Machine-learning estimates, not calculations

{"compound": "monoclinic HfO2", "system": "Se on O's site next to Ti on Hf's site", "method": "ML-predicted HSE06", "binding energy associated with Se_O(0) + Ti_Hf(-1) → Se_O–Ti_Hf(-1) [eV]": 0.66}
{"compound": "diamond", "system": "complex of substitutional oxygen on the carbon sublattice and interstitial fluorine", "method": "estimated HSE06", "binding energy for O_C(+2) + F_i(-1) → O_C–F_i(+1) [eV]": 5.27}
{"compound": "bulk hexagonal BN", "system": "nearest-neighbor pair of a Be_B substitution and silver substituting for boron", "method": "ML-HSE06", "equilibrium binding energy at mid-gap [eV]": -0.17}
{"compound": "wurtzite ZnO", "system": "N_O substitution beside B on the Zn site", "method": "estimated HSE06", "defect-pair binding energy for B_Zn(+1) + N_O(+3) → B_Zn–N_O(+4) [eV]": 0.2}